Machine-learning estimates, not calculations

Q: What does surrogate HSE06 give for a single Be interstitial next to substitutional Cd on the Zr site in monoclinic ZrO2 (P21/c)?
A: The binding energy (positive if they attract) (between neutral defects) is 7.76 eV.

Q: What does ML-predicted r2SCAN give for the Ru interstitial with charge +3 in LiTaO3 (R3c) (rhombohedral)?
A: The migration barrier is 2.77 eV.

Task: estimate the ML-estimated HSE06 result for In_i in charge state -1 in Si (Fd-3m) (diamond-cubic).
Answer: activation energy for migration 1.07 eV

Task: estimate the estimated r2SCAN result for migration of interstitial manganese in TiO2 (P42/mnm) (rutile, charge +2).
Answer: migration enthalpy 0.84 eV

Q: What does ML-r2SCAN give for Cd atom at an interstitial site, q = +2 in SiO2 (α-quartz)?
A: The kinetic barrier to long-range diffusion is 0.12 eV.

Q: What does ML-predicted HSE06 give for La occupying one Ga site immediately neighbouring the C-on-Ga substitution in wurtzite GaN (remark: shallow levels aren't counted)?
A: The +1/0 level below the conduction band minimum is 0.17 eV.

Q: What does surrogate HSE06 give for Ga substituting for P next to the C-on-In substitution in zinc-blende InP?
A: The Fermi-level-dependent binding energy at the valence band's top is 1.1 eV.

Q: What does ML-estimated r2SCAN give for Ti on interstitial sites in charge state +3 in hafnon, HfSiO4?
A: The hopping barrier for long-range diffusion is 0.62 eV.

Q: What does ML-estimated HSE06 give for substitutional P on the Te site paired with a vanadium interstitial defect in zinc telluride (ZnTe) (No. 216)?
A: The E_bind (positive means attraction) for Fermi level at the valence band maximum is 1.03 eV.

Task: estimate the ML-r2SCAN result for the As_Ga-V_Ga pair [-3] in β-Ga2O3.
Answer: migration barrier 2.62 eV

Q: What does ML-predicted HSE06 give for C on O's site next to interstitial Cu in cubic Y2O3?
A: The binding energy (positive if they attract) (C_O(-1) + Cu_i(+1) → C_O–Cu_i(0)) is 1.45 eV.

Task: estimate the ML-estimated HSE06 result for the V_Mg-Be_i complex in rock-salt MgO (remark: shallow levels aren't counted).
Answer: transition level above valence band (+1/0) 0.36 eV

Q: What does ML-predicted HSE06 give for Fe substituting Be and migrating via a Be vacancy in the -3 charge state in BeO (wurtzite)?
A: The activation energy for migration is 2.14 eV.

Q: What does surrogate HSE06 give for the V_Si defect immediately neighbouring one Sb atom in place of a host Si atom in 4H-SiC?
A: The reaction energy gain for Sb_Si(+1) + v_Si(-3) → Sb_Si–v_Si(-2) is 1.66 eV.

Task: estimate the ML-HSE06 result for the nearest-neighbour configuration of Al on the Si sublattice and interstitial Ni in zircon, ZrSiO4 (remark: shallow levels aren't counted).
Answer: (0/-1) level measured from the valence band maximum 4.09 eV

Q: What does estimated HSE06 give for Al on Ge's site next to interstitial K in diamond-cubic Ge (Fd-3m)?
A: The pair binding energy for a Fermi level at the valence band's top is 0.41 eV.